Machine-learning estimates, not calculations

Task: estimate the ML-predicted HSE06 hybrid DFT result for the Zn–Ge complex (Zn_C–Ge_C) in cubic carbon (space group Fd-3m).
Answer: binding energy (positive if they attract) (Ge_C(0) + Zn_C(-2) → Ge_C–Zn_C(-2)) -1.93 eV

Q: What does ML-predicted HSE06 hybrid DFT give for the P–Ca complex (P_O–Ca_In) in bixbyite indium oxide (space group Ia-3)?
A: The binding energy (positive if they attract) (between neutral defects) is 2.14 eV.

Task: estimate the ML-estimated HSE06 hybrid DFT result for the Te–S complex (Te_O–S_O) in alpha-alumina.
Answer: binding energy (positive if they attract) (S_O(0) + Te_O(+2) → S_O–Te_O(+2)) 1.56 eV

Task: estimate the estimated HSE06 hybrid DFT result for the complex formed by a vanadium interstitial and P on the O site in cubic yttrium oxide.
Answer: binding energy (positive if they attract) (P_O(-1) + vanadium_i(-1) → P_O–vanadium_i(-2)) 0.5 eV

Q: What does ML-HSE06 hybrid DFT give for Sn on Si's site next to Ti on Si's site in 4H-SiC (space group P63mc)?
A: The binding energy (positive if they attract) (Sn_Si(0) + Ti_Si(-1) → Sn_Si–Ti_Si(-1)) is -0.01 eV.

Task: estimate the estimated HSE06 hybrid DFT result for the Cu–Al complex (Cu_i–Al_Ga) in monoclinic gallium oxide.
Answer: binding energy (positive if they attract) (Fermi level at mid-gap) 0.04 eV

Q: What does surrogate HSE06 hybrid DFT give for Be on Hf's site next to F on O's site in monoclinic HfO2 (space group P21/c)?
A: The binding energy (positive if they attract) (Be_Hf(+1) + F_O(+1) → Be_Hf–F_O(+2)) is 0.37 eV.

Q: What does ML-predicted HSE06 hybrid DFT give for the H–Co complex (H_i–Co_i) in rutile germanium dioxide?
A: The binding energy (positive if they attract) (Fermi level at the valence band's top) is -0.82 eV.

Q: What does ML-estimated HSE06 hybrid DFT give for the Ni–Sc complex (Ni_i–Sc_Cu) in cuprite cuprous oxide?
A: The binding energy (positive if they attract) (Sc_Cu(0) + Ni_i(0) → Sc_Cu–Ni_i(0)) is 0.29 eV.

Q: What does surrogate HSE06 hybrid DFT give for Ti on Ge's site next to a vacancy of Ge in diamond-cubic Ge (space group Fd-3m)?
A: The binding energy (positive if they attract) (between neutral defects) is 0.82 eV.

Q: What does ML-predicted HSE06 hybrid DFT give for the Ni–Ga complex (Ni_Si–Ga_Si) in zincblende SiGe (ordered alloy)?
A: The binding energy (positive if they attract) (Fermi level at the valence band's top) is 0.29 eV.

Task: estimate the ML-HSE06 hybrid DFT result for Sc on Zr's site next to interstitial Cl in monoclinic ZrO2 (space group P21/c).
Answer: binding energy (positive if they attract) (Sc_Zr(0) + Cl_i(+1) → Sc_Zr–Cl_i(+1)) 0.9 eV

Q: What does estimated HSE06 hybrid DFT give for the Cu–Sc complex (Cu_i–Sc_Si) in alpha-quartz silica (space group P3221)?
A: The binding energy (positive if they attract) (Fermi level at the conduction band's bottom) is -0.11 eV.

Task: estimate the ML-predicted HSE06 hybrid DFT result for the P–Nb complex (P_Zn–Nb_Zn) in zinc oxide.
Answer: binding energy (positive if they attract) (between neutral defects) -0.12 eV

Q: What does estimated HSE06 hybrid DFT give for Hf on Mo's site next to Lu on Mo's site in 2H-MoS2 (space group P63/mmc)?
A: The binding energy (positive if they attract) (Hf_Mo(-1) + Lu_Mo(-1) → Hf_Mo–Lu_Mo(-2)) is -0.29 eV.

Task: estimate the ML-predicted HSE06 hybrid DFT result for the Be–Ge complex (Be_i–Ge_Si) in silicon.
Answer: binding energy (positive if they attract) (Ge_Si(0) + Be_i(+2) → Ge_Si–Be_i(+2)) -0.04 eV

Q: What does estimated HSE06 hybrid DFT give for Re on Al's site next to Zr on Al's site in wurtzite AlN (space group P63mc)?
A: The binding energy (positive if they attract) (Re_Al(+1) + Zr_Al(+1) → Re_Al–Zr_Al(+2)) is -0.26 eV.

Q: What does ML-predicted HSE06 hybrid DFT give for As on N's site next to K on Ga's site in wurtzite GaN (space group P63mc)?
A: The binding energy (positive if they attract) (As_N(+1) + K_Ga(+2) → As_N–K_Ga(+3)) is 1.73 eV.

Task: estimate the ML-estimated HSE06 hybrid DFT result for F on O's site next to Ge on Mg's site in MgO (space group Fm-3m).
Answer: binding energy (positive if they attract) (F_O(+1) + Ge_Mg(+2) → F_O–Ge_Mg(+3)) -0.97 eV

Task: estimate the ML-predicted HSE06 hybrid DFT result for B on In's site next to N on O's site in InGaZnO4 (space group P2/m) (an ordered alloy).
Answer: binding energy (positive if they attract) (B_In(0) + N_O(+3) → B_In–N_O(+3)) 2.08 eV

Q: What does ML-predicted HSE06 hybrid DFT give for the P–C complex (P_Hf–C_O) in monoclinic HZO (space group Pc) (ordered alloy)?
A: The binding energy (positive if they attract) (C_O(-2) + P_Hf(-3) → C_O–P_Hf(-5)) is 0.04 eV.

Task: estimate the ML-estimated HSE06 hybrid DFT result for the Sc–Cd complex (Sc_In–Cd_In) in indium phosphide.
Answer: binding energy (positive if they attract) (Fermi level at the conduction band's bottom) 0.01 eV

Task: estimate the estimated HSE06 hybrid DFT result for the F–C complex (F_i–C_Ga) in gallium arsenide.
Answer: binding energy (positive if they attract) (C_Ga(+1) + F_i(+1) → C_Ga–F_i(+2)) 0.37 eV

Q: What does surrogate HSE06 hybrid DFT give for the C–B complex (C_O–B_Si) in zircon-type hafnium silicate?
A: The binding energy (positive if they attract) (B_Si(-1) + C_O(+1) → B_Si–C_O(0)) is 1.75 eV.